Neural-network predictions for materials that may not exist (not calculations).

Compound, Space group, Method, Reflectivity at 650 nm [%]
Sc6Rh5Zn, Cmmm, ML-r²SCAN, 57.8
ZrNb14Si, P4/mmm, ML-r²SCAN, 65.4
TiAg4In3, P2_1, ML-r²SCAN, 63.4
Ni3Au2Al2, C2221, ML-r²SCAN, 58.9
ScPd3Al5, Cmcm, ML-r²SCAN, 59.1
NaHfNbIr6, P4/mmm, ML-r²SCAN, 52.3
BaSr2Cu2, I4/mmm, ML-r²SCAN, 61.2
Pt5Ag, P4/nmm, ML-r²SCAN, 76.4
Ba5Ga2Al3Sn, P-6m2, ML-r²SCAN, 50.8
Nb2VOs3Mo6, R-3, ML-r²SCAN, 63.5
Ti4CrMn5, P4/mmm, ML-r²SCAN, 47.7
Pd4Zn3In, R-3m, ML-r²SCAN, 71.8
Li7CaEu3Bi6, Cmcm, ML-r²SCAN, 29.8
Sr2Cu4InAl3, P-4m2, ML-r²SCAN, 72.7
Au2RhSn, Amm2, ML-r²SCAN, 56.0
W2IrGe3, Pm, ML-r2SCAN+rVV10, 48.9
Cu3Ir2In8, Cmmm, ML-r²SCAN, 58.7
MnAg14Zr, P4/mmm, ML-r²SCAN, 73.9
CaPd4CoIn2, R-3m, ML-r²SCAN, 60.3
Ir3AuCu2Ga3, Amm2, ML-r²SCAN, 57.9
Y2Ge, Fd-3m, ML-r²SCAN, 48.4
BaPd2Al3, Cmcm, ML-r²SCAN, 52.6
Pd3Pt2Zn3, Immm, ML-r²SCAN, 63.0
Hf2BeZn3, P6_3/mmc, ML-r²SCAN, 58.8